Estimates, from a fitted model

# ML-estimated highest phonon frequency [cm⁻¹]; ML-estimated melting temperature T_m [kelvin]
Cs2TcI6 = 199, 885
RuC2Au = 1285, 1453
Sr3Mg6In10As8P8 = 335, 1288
Ca3Ga2N4 = 687, 1732
Yb6P2C2S3O7 = 1064, 1778
Li3Bi2I9 = 244, 725
Pr2O2(CrO4) (space group P21212) = 922, 1694
Li2HFO = 2706, 834
Cr1.87Ga0.13O3 = 687, 2311
Pb2MnWO6 = 792, 1505
Sn0.95Pb0.05S = 274, 1028
Cd1.25Sr0.75Re2O7 (space group Fd-3m) = 746, 1536
Co2H6C6Y9Cl = 1576, 1647
HoTe6P5 = 401, 925
CuTeAs6Se9 = 270, 657
Rb4SiO4 = 874, 1095
Mn0.2Fe0.8 = 295, 1577
Li2ZnP4O12 = 1291, 1038
Ti4BS3 = 546, 2324
Hg2C6 = 2095, 1017
MgGeAs2 = 313, 1056
Gd3GaC = 311, 1617
Ca1.08F1.92Y0.3 (space group Fm-3m) = 424, 1538
BaTi(GeO3)3 = 940, 1618
Li2Er3Ge3 = 318, 1751
AgC2N (space group P-6m2) = 2389, 650
CoPH6BrO5 = 3125, 588
SrIr0.79Pt0.21O3 = 688, 1694
Y0.9Si0.1Sn2 = 215, 1314
Ce0.5V0.5Pt1.7As2 = 297, 1441
Sn5S2I6 = 228, 671
NaBeH3 = 1764, 667